ML-HSE06 with spin–orbit coupling gives the Cd0.0625Mg0.9375S/In0.25Ga0.75As heterojunction on Ge(001) (remark: this method failed a lab check) a CBO (In0.25Ga0.75As − Cd0.0625Mg0.9375S) of -0.69 eV.
ML-HSE06 with spin–orbit coupling predicts that the In0.875Al0.125As0.25P0.75/Zn0.375Cd0.5Mg0.125Se heterojunction on GaAs(001) (remark: this method failed a lab check) has a CBO (Zn0.375Cd0.5Mg0.125Se − In0.875Al0.125As0.25P0.75) of -0.16 eV.
ML-HSE06 with spin–orbit coupling predicts that the ZnS0.3125Se0.6875/In0.625Al0.375As0.4375P0.5625 heterojunction on InP(001) (remark: this method failed a lab check) has a CBO (In0.625Al0.375As0.4375P0.5625 − ZnS0.3125Se0.6875) of 0.05 eV.
ML-HSE06 with spin–orbit coupling predicts that the Al0.5Ga0.5As0.9375Sb0.0625/AlAs0.375Sb0.625 heterojunction on GaAs(001) (remark: this method failed a lab check) has a CBO (AlAs0.375Sb0.625 − Al0.5Ga0.5As0.9375Sb0.0625) of -0.35 eV.
ML-HSE06 with spin–orbit coupling gives the In0.0625Ga0.9375P/AlP heterojunction on GaAs0.1875P0.8125(001) (remark: this method failed a lab check) a CBO (AlP − In0.0625Ga0.9375P) of -0.58 eV.
ML-HSE06 with spin–orbit coupling gives the In0.75Ga0.25As/AlAs0.1875Sb0.8125 heterojunction on InAs(001) (remark: this method failed a lab check) a CBO (AlAs0.1875Sb0.8125 − In0.75Ga0.25As) of 1.28 eV.
ML-HSE06 with spin–orbit coupling gives InAs/Al0.375Ga0.625As on AlAs0.9375Sb0.0625(001) (remark: this method failed a lab check) a CBO (Al0.375Ga0.625As − InAs) of 0.87 eV.
ML-HSE06 with spin–orbit coupling predicts that HgTe/In0.1875Al0.25Ga0.5625As on GaAs(110) (remark: this method failed a lab check) has a CBO (In0.1875Al0.25Ga0.5625As − HgTe) of 0.88 eV.
ML-HSE06 with spin–orbit coupling gives GaAs/GaAs0.75Sb0.25 on GaP(001) (remark: this method failed a lab check) a CBO (GaAs0.75Sb0.25 − GaAs) of -0.12 eV.
ML-HSE06 with spin–orbit coupling predicts that the In0.3125Ga0.6875Sb/In0.0625Ga0.9375Sb heterojunction on InAs(001) (remark: this method failed a lab check) has a CBO (In0.0625Ga0.9375Sb − In0.3125Ga0.6875Sb) of 0.06 eV.
ML-HSE06 with spin–orbit coupling gives Cd0.75Mg0.25S/Al0.3125Ga0.6875As0.4375Sb0.5625 on InP(001) (remark: this method failed a lab check) a CBO (Al0.3125Ga0.6875As0.4375Sb0.5625 − Cd0.75Mg0.25S) of 0.57 eV.
ML-HSE06 with spin–orbit coupling gives In0.375Ga0.625As/Cd0.0625Mg0.9375S on InP(001) (remark: this method failed a lab check) a CBO (Cd0.0625Mg0.9375S − In0.375Ga0.625As) of 1.07 eV.